crystal & space group & case & theory & remark & result \\
\hline
barium calcium iron oxide (Ba2CaFe6O12) & #167 & - & ML-hybrid DFT (HSE06) & - & high-frequency dielectric constant 4.53 \\
cesium mercury fluoride (CsHgF3) & #15 & - & ML-hybrid DFT (HSE06) & - & estimated E_gap 3.18 eV \\
zinc titanium nitride (Zn2TiN2) & #57 & - & ML-DFT (r2SCAN) & - & formation energy per atom -0.77 eV per atom \\
Os–AlGaN2(0001) interface & - & - & ML-DFT (r2SCAN) & - & interface energy per unit area 2.80 J/m^2 \\
glassy In7Ge93 (at.%) & - & - & ML-r2SCAN+rVV10 & a learned potential made the glass & Young's modulus E 76 GPa \\
ScO(NO3) & #79 & neutral vacant O site, O-rich limit & ML-r2SCAN+rVV10 & - & defect formation enthalpy ΔH_f 1.04 eV \\
indium zirconium tin oxide (InZr11Sn4O32) & #1 & - & ML-hybrid DFT (HSE06) & - & estimated E_gap 1.40 eV \\
BaMn(PTe4)F2 & #14 & evaluated at temperature T = 300 K & ML-r2SCAN+U & - & lattice thermal conductivity without isotope scattering 0.75 W/(m·K) \\
tin arsenide (Sn3As4) & #12 & - & ML-DFT (r2SCAN) & - & incompressibility 50.0 GPa \\
P42/mnm MgF2(101) on R-3m GeSb2Te4(0001) & - & - & ML-r2SCAN+rVV10 with HSE06 band edges & - & VBM of the film relative to the substrate -5.81 eV \\
Nb9O21(VO4) & #5 & - & ML-DFT (r2SCAN) & - & m_e* 1.10 m0 \\
PdBi2/1L-PtSe2 contact & - & - & ML-r2SCAN+rVV10 with HSE06 band edges & this method failed a lab check & electron Schottky barrier 0.56 eV \\